Rough figures, taken from calculations and perturbed at random

Formula & Space group & Case & Method & Remark & +2/+1 level below the conduction band minimum [eV] \\
\hline
monoclinic ZrO2 & P21/c & F on O's site next to interstitial F & approximate HSE06 & F_O–F_i(+2) can rearrange into a lower defect; F_O–F_i can rearrange into a lower defect & 4.26 \\